According to ML-r2SCAN, AgErO2 [R-3m] has a mean linear thermal expansion at 300 K of 3.4 ppm/K.
According to ML-r2SCAN+rVV10, aluminum monotelluride [P6₃/mmc] has a mean linear thermal expansion at 300 K of 9.4 ppm/K.
At the ML-r2SCAN level, Lu₂MgS₄ [P-3] shows a mean linear thermal expansion at 300 K of 8.2 ppm/K.
According to ML-r2SCAN, Al2Co7Si16Ni3 [P21/c] has a mean linear thermal expansion at 300 K of 8.5 ppm/K.